the Ga0.5Ta0.5O1.45N0.36/single-layer WSe2 interface was studied in ML-r2SCAN with hybrid band edges (remark: a learned potential made the glass; this method failed a lab check), where its ΔE_c (Ga0.5Ta0.5O1.45N0.36 relative to WSe2) equals 0.40 eV.